the (100) SrCu2ZnAl surface [Imm2] was studied in ML-PBEsol, where its workfunction equals 3.6 eV.
The (0001) surface of Ti3PO2 [P-3m1] was studied in ML-r²SCAN, where its workfunction equals 4.3 eV.
the (221) TiCo3Al2 surface [Cmmm] was studied in ML-r²SCAN, where its workfunction equals 4.6 eV.
Within ML-r²SCAN, the (21-30) K2MgGa4 surface [P6_3/mmc] is found to have a workfunction of 2.7 eV.
Within ML-r²SCAN, the (11-21) surface of Sc8V7FePt16 [P-6m2] is found to have a workfunction of 4.1 eV.
the (10-10) Nb10Si6C surface [P-31m] was studied in ML-r²SCAN, where its workfunction equals 4.6 eV.
Within ML-PBEsol, the (100) Co3SeS5 surface [P2_1] is found to have a workfunction of 5.0 eV.
the (01-12) Y2Fe15Ga2 surface [R-3m] was studied in ML-r²SCAN, where its workfunction equals 3.8 eV.